Within ML-r²SCAN+U, monoclinic MgMnV₂O₈ [C2/m] is found to have a CBM effective mass of 4.7 m₀.
Within ML-r2SCAN, amorphous SiO₂/HfO₂ with a mixed-oxide dipole layer (75% V, 25% Sn) (remark: a learned potential made the glass; this method failed a lab check; the HfO2 is largely crystalline) is found to have a ΔV_T of -0.178 V.
Within ML-RPBE, the (111) face of tetragonal CaTi₃N₄ [I4/mmm] is found to have a ΔE_OH* (RPBE) of -1.28 eV.
Within ML-r2SCAN, rhombohedral Ba₂AgB [R-3m] is found to have a formation energy per atom of -0.08 eV/atom.
Within ML-r²SCAN+rVV10, a-Ti₂₆Se₃₃S₄₁ (at.%) (remark: a learned potential made the glass) is found to have a modulus of elasticity in tension of 32.5 GPa.
Within ML-r2SCAN, KMgWClO8 [P2/c] is found to have a shear modulus of elasticity of 23.4 GPa.
monoclinic Hf₆Mn₂Zn₃In₉Re₁₀ [P2₁/m] was studied in ML-r2SCAN, where its ρ(300 K) equals 87 μΩ-cm.
Within ML-r²SCAN with HSE06's shift, a-(SiO₂)₀.₇₂₆(Al₂O₃)₀.₂₂₃(B₂O₃)₀.₀₅₁ (remark: a learned potential made the glass; this method failed a lab check) is found to have a predicted Tauc gap of 6.64 eV.
the Al(100)/GaS monolayer contact was studied in ML-r²SCAN+rVV10, where its unrelaxed separation energy per unit area equals 0.27 J/m2.
La on Sr's site in Sr7Zr(BO3)6 [R-3] was studied in ML-HSE06 (remark: further charges may be stable), where its (+1/0) level relative to the valence band maximum equals 4.76 eV.
Within ML-r2SCAN, monoclinic SrHf₂Mg₃GeO₆ [Cm] is found to have a formation energy per atom of -2.78 eV/atom.
Within ML-r²SCAN+rVV10 with HSE06 band edges, the interface between Os(0001) and scheelite-structured BaWO₄(001) is found to have an n-type Schottky barrier of 2.21 eV.
the orthorhombic SrHfO₃(001)/W(110) [Im-3m] interface was studied in ML-r²SCAN+rVV10 (remark: this method failed a lab check), where its work of separation W_sep equals 2.40 J/m2.
monoclinic In₂NbO₅ [P2₁/c] was studied in ML-r²SCANh, where its formation energy per atom equals -2.23 eV/atom.
tetragonal YPd₆Bi [P4/mmm] was studied in ML-r2SCAN, where its bulk modulus B_0 equals 142 GPa.
Within ML-r²SCAN+rVV10, the interface between CoAl(110) and fluorite-structured BaF₂(111) (remark: this method failed a lab check) is found to have a work of separation W_sep of 0.53 J/m2.